Estimates for ideal, clean interfaces

| compound | functional | remark | interface separation energy [J m⁻²] |
|---|---|---|---|
| F-43m CdS(110) on P4/nmm LaOCl(001) | ML-estimated r2SCAN+rVV10 | - | 0.42 |
| Fd-3m MgSc2S4(110) on Cmc21 Rb2S3(100) | ML-estimated r2SCAN+rVV10 | - | 0.81 |
| tetragonal TiAl(110) covered by tetragonal In(101) | ML-estimated r2SCAN+rVV10 | - | 2.03 |
| tetragonal CoF2(101) covered by hexagonal Pd2Si(11-21) | ML-estimated r2SCAN+rVV10 | this method failed a lab check: work of separation | 0.92 |
| F-43m AlAs(100) on Pnma SrZnO2(001) | ML-estimated r2SCAN+rVV10 | - | 1.95 |
| Fm-3m Ni(100) on Fm-3m Cs2SnCl6(111) | ML-estimated r2SCAN+rVV10 | this method failed a lab check: work of separation | 1.21 |
| cubic Mg2Sn(111) covered by rhombohedral Al2O3(0001) | ML-estimated r2SCAN+rVV10 | - | 2.12 |
| cubic SrHg(111) covered by hexagonal Os(10-11) | ML-estimated r2SCAN+rVV10 | - | 2.75 |
| Pm-3m ZrRu(110) on Pm-3m Rb3AuO(110) | ML-estimated r2SCAN+rVV10 | this method failed a lab check: work of separation | 1.83 |
| monoclinic Bi2O3(010) covered by cubic V(110) | ML-estimated r2SCAN+rVV10 | this method failed a lab check: work of separation | 1.99 |
| Fd-3m Co3O4(110) on P21/c Pb2O3(100) | ML-estimated r2SCAN+rVV10 | - | 1.34 |
| orthorhombic Na2PtO2(001) covered by tetragonal Ti5Se4(110) | ML-estimated r2SCAN+rVV10 | this method failed a lab check: work of separation | 0.57 |